Output of a DFT surrogate for possibly hypothetical materials (not first-principles results).

Formula & Symmetry & Theory & Remark & Result \\
\hline
Au3Ga2O6 & P-1 & ML-r2SCAN & - & r2SCAN high-frequency relative permittivity 9 \\
ZnO/Mg$_{0.0625}$Cd$_{0.125}$Zn$_{0.8125}$O heterojunction, coherently strained to (10$\bar{1}$0)-oriented Cd$_{0.25}$Zn$_{0.75}$O & - & ML-HSE06 with spin–orbit coupling & this method failed a lab check & valence-band offset (ZnO minus Mg$_{0.0625}$Cd$_{0.125}$Zn$_{0.8125}$O) 0.0 eV \\
La$_{2}$NiSb$_{4}$ (lanthanum nickel antimonide) & P$\bar{4}$m2 & ML-r2SCAN & without LO-TO splitting & highest Γ-point phonon frequency 198 1/cm \\
La$_{9}$Ga$_{2}$Cu$_{4}$Ag$_{3}$Au$_{8}$ & P4mm & ML-r²SCAN+rVV10 & - & formation energy from the elements -0.6 eV/atom \\